# Approximate values from a learned model for real and hypothetical materials

Within ML-r²SCAN, Rh12Mg3Hf (P4/mmm, tetragonal) is found to have an ω_p of 4.79 eV.